Values estimated by a neural network for possibly hypothetical materials.

Task: estimate the ML-r²SCAN+rVV10 result for Ag and Sn on each other's sites in Ag2SnTe3 (Imm2) (charge: 0).
Answer: defect formation energy E$_{form}$ of a closely spaced antisite pair 1.0 eV

Task: estimate the ML-r²SCAN+rVV10 result for CaMoO$_4$(001) covered by Ta(110) (remark: this method failed a lab check).
Answer: work of separation 2.4 J/m2

Q: What does ML-r²SCAN+U+rVV10 give for RbV$_4$Sn$_3$I$_{15}$ (I222)?
A: The electron band mass is 2.5 mₑ.

Q: What does ML-r²SCAN+rVV10 give for Te-Al-W-O glass (cation ratio Te:Al:W = 59:23:18) (remark: a learned potential made the glass)?
A: The formation energy is -1.8 eV/atom.

Q: What does ML-DFT-r2SCAN give for TiB$_2$ (P6$_3$/mmc)?
A: The predicted band gap is 0.0 eV.

Task: estimate the ML-DFT-HSE06 result for Zr2PtTa4Se12 (C2/m).
Answer: predicted band gap 0.0 eV

Task: estimate the ML-r²SCAN with hybrid band edges result for a-LuTaO$_4$ on 4H-SiC (remark: a learned potential made the glass; this method failed a lab check).
Answer: conduction band discontinuity (LuTaO$_4$ relative to 4H-SiC) 0.4 eV

Task: estimate the ML-DFT-HSE06 result for Li$_2$AgAs (001) (Cmcm) (from the bulk band edges).
Answer: ionization potential 4.0 eV

Task: estimate the ML-r²SCAN with HSE06 band edges result for a P-on-Si substitution in BaSi$_4$O$_9$ (P321) (remark: further charges may be stable).
Answer: donor level (0/+1) above E$_v$ 5.2 eV

Q: What does ML-DFT-r2SCAN give for non-crystalline nickel-copper-phosphorus (84 at.% Ni, 7 at.% Cu and 9 at.% P) (remark: a learned potential made the glass; the modulus is about 15% above a fully relaxed glass's)?
A: The elastic modulus (E) is 120 GPa.

Task: estimate the ML-DFT-r2SCAN result for YInO$_3$ (10$\bar{1}$2) (P6$_3$cm) (from the bulk band edges).
Answer: ionization potential 6.2 eV

Q: What does ML-r²SCAN+U give for Be$_4$FeO$_2$F$_7$ (P$\bar{3}$m1)?
A: The electron band mass is 29 mₑ.

Q: What does ML-r²SCAN+rVV10 give for LaAcGaN3 (C2/c)?
A: The predicted band gap is 2.0 eV.

Q: What does ML-r²SCAN+U give for Sm$_4$Sc$_3$GaCu$_3$NiO$_{16}$ (P$\bar{1}$) (at 300 K)?
A: The monoisotopic lattice thermal conductivity is 4 W/m·K.

Task: estimate the ML-DFT-r2SCAN result for Sc$_3$Cu$_2$Si$_4$ (C2/m).
Answer: predicted band gap 0.0 eV

Task: estimate the ML-r²SCAN+rVV10 with HSE06 band edges result for fcc Ag(100) on a tetragonal MgH$_2$(101) substrate (remark: this method failed a lab check).
Answer: Schottky barrier to the conduction band 1.6 eV

Task: estimate the ML-r²SCAN with HSE06's shift result for titanium-selenium glass (41 at.% Ti and 59 at.% Se) (remark: a learned potential made the glass; this method failed a lab check).
Answer: predicted E$_g$ (Tauc) 2.0 eV

Task: estimate the ML-DFT-r2SCAN result for a dilute Sn impurity in A15 W.
Answer: impurity solution energy relative to its pure element 1.6 eV

Q: What does ML-DFT-r2SCAN give for a neutral Te vacancy in LuAgTe$_2$ (P3m1) (Te-rich)?
A: The formation energy E$_f$ is 2.0 eV.

Task: estimate the ML model of the study of a defect (r²SCAN+rVV10, against HSE06's band edges) result for Al on S's site in As4S4 (P21/c) (remark: further charges may be stable).
Answer: ΔE$_f$ of the defect at midgap under optimal growth conditions for its formation 3.1 eV

Q: What does ML-DFT-r2SCAN give for Ge$_2$As$_2$S$_7$ (Pc)?
A: The modulus of elasticity in shear is 6 GPa.

Task: estimate the ML model of the bands' velocities (r²SCAN, with PBEsol's spin-orbit correction) result for Co$_2$Ni$_2$TeSe$_3$ (P$\bar{3}$).
Answer: ħω_p (r²SCAN) 2.4 eV

Q: What does ML-DFT-r2SCAN give for Ta$_5$Si$_3$/ZnS(001)?
A: The interfacial energy is 1.3 J/m2.

Q: What does ML-DFT-r2SCAN give for molybdenum-tungsten-boron glass (52 at.% Mo, 8 at.% W and 40 at.% B) (remark: a learned potential made the glass; the modulus is about 15% above a fully relaxed glass's)?
A: The elastic modulus (E) is 272 GPa.